Within ML-r²SCAN+rVV10, bilayer CsMg5Cl11 (remark: this method failed a lab check) is found to have a work of separation of 0.226 J/m².
bilayer C2Te5 was studied in ML-r²SCAN+rVV10 (remark: this method failed a lab check), where its work of separation equals 0.322 J/m².